Rough figures, taken from calculations and perturbed at random

* monoclinic HfO2 (space group P21/c), W on Hf's site next to interstitial O: approximate DFT-HSE06 (remark: W_Hf–O_i(+2) is lower with its parts further apart) trap level Et − Ev (2+/0) 1.88 eV
* 4H-SiC, complex of substitutional magnesium on the silicon site and substitutional magnesium on the silicon site: approximate DFT-HSE06 (remark: Mg_Si–Mg_Si can rearrange into a lower defect) E_bind for Mg_Si^{2-} + Mg_Si^{-} → (Mg_Si-Mg_Si)^{3-} (> 0 is attractive) -0.4 eV
* wurtzite AlN, complex of a nitrogen self-interstitial and a nitrogen self-interstitial: approximate DFT-HSE06 E_bind for N_i^{0} + N_i^{0} → (N_i-N_i)^{0} (> 0 is attractive) 1.46 eV
* α-GaN, complex of substitutional arsenic on the nitrogen site and substitutional manganese on the gallium site: approximate DFT-HSE06 E_bind for As_N^{0} + Mn_Ga^{+} → (As_N-Mn_Ga)^{+} (> 0 is attractive) 1.33 eV